Estimates, from a fitted model

Columns: ML-estimated Debye θ [K]; ML-estimated atomic volume [Å³]; ML-estimated melting temperature [K]; ML-estimated energy of formation [eV/atom]
Y₄AlAu | 230 26.6 1357 -0.52
TbRbO2 | 350 17.32 2107 -3.0
TeMoSe | 240 22.3 1447 -0.53
YbV₂P₂ | 370 16.13 1921 -1.0
Ca₀.₅₅Sr₀.₄₅Pd₃P | 230 17.14 1439 -0.8
TlPd₂Te₂ | 160 23.6 1005 -0.37
Na0.98Al0.98Si1.02Ga0.014 | 380 21.3 1038 -0.19
Ho₃Bi₄Pd₃ | 180 23.7 1454 -0.9
Pr2Ru5Sb4 | 270 19.85 1747 -0.57
Er₆Al₁₆Pd₇ (space group Fm3̄m) | 350 17.80 1626 -0.80
Li₂MgMnO₄ (space group P2/m) | 690 8.75 1636 -2.4
La0.95Ce0.05Cu0.4Te2 | 210 29.9 1547 -1.4
Ni₄As₇.₇₉Zn₄.₂₁ (space group Im3̄) | 310 16.59 996 -0.28
Ca₀.₇Na₀.₃Ru₄Cu₃O₁₂ | 520 10.16 1500 -1.2
YTe5Pt | 180 29.1 1288 -0.70
Ge₈H₁₆B₂Br₈MgO₈ | 190 17.57 448 -0.9